Estimates, from a fitted model

For each compound: ML-estimated modulus of compression [GPa]; ML-estimated modulus of rigidity [gigapascals]; ML-estimated formation enthalpy [eV per atom]; ML-estimated Debye temperature [K]; ML-estimated thermal conductivity [W/mK]
hexagonal Ni5 Pd5 Y2 [P6/mmm]: 150, 61, -0.46, 340, 40.5
Fe9Si: 150, 79, -0.11, 450, 18.2
Cs3 F11 Zn4: 45, 22.9, -2.82, 280, 1.79
Be0.19Zn0.81Te: 54, 26.2, -0.57, 240, 5.6
Cu2 La1 P2: 90, 50.0, -0.82, 340, 11.6
Sb7 Ti3: 90, 52, -0.44, 300, 2.48
Eu0.95Ca0.05Pd3B0.48: 130, 42.1, -0.68, 220, 15.6
AgP: 65, 24.3, -0.02, 240, 1.42
Na2SiNO5: 41, 21.6, -1.80, 420, 1.81
Ga2Cl3: 12, 6.4, -1.20, 160, 1.36
Gd4Dy2Pt4O17: 180, 77, -2.51, 380, 2.95
C1 S3 Sr1: 33, 14.7, -1.07, 260, 1.01
Ca1 O12 Te2 V2: 64, 39.0, -1.97, 410, 2.51
FePSe4: 28, 15.0, -0.29, 190, 3.56
As1 V1 Yb1: 79, 47.2, -0.91, 250, 4.70
Cu1 F6 Ru1: 25, 19.7, -1.87, 270, 2.77